{"formula": "ScAuZn", "sg": "Pnma", "xc": "ML-r2SCAN", "DOS at EF with SOC [per eV per atom]": 0.446}
{"formula": "Hf8NbGa5B4C4", "sg": "R3m", "xc": "ML-r2SCAN", "DOS at EF with SOC [per eV per atom]": 0.193}
{"formula": "La5As2Sn2", "sg": "Cmce", "xc": "ML-r2SCAN", "DOS at EF with SOC [per eV per atom]": 0.76}
{"formula": "Sr2Pd4ZnGa3", "sg": "P-4m2", "xc": "ML-r2SCAN+rVV10", "DOS at EF with SOC [per eV per atom]": 0.460}
{"formula": "Sc3SbP2", "sg": "P-3m1", "xc": "ML-r2SCAN", "DOS at EF with SOC [per eV per atom]": 0.210}
{"formula": "Y8As3TeGe4", "sg": "R-3m", "xc": "ML-r2SCAN+rVV10", "DOS at EF with SOC [per eV per atom]": 0.358}
{"formula": "BaMnPt2", "sg": "P4/mmm", "xc": "ML-r2SCAN", "DOS at EF with SOC [per eV per atom]": 0.318}
{"formula": "Ti18Ga8Cu9", "sg": "P-1", "xc": "ML-r2SCAN", "DOS at EF with SOC [per eV per atom]": 0.547}